Task: estimate the ML-r2SCAN+rVV10 result for NdCsSiSe₄ (P2₁/m, #11).
Answer: hole effective mass 0.85 m_e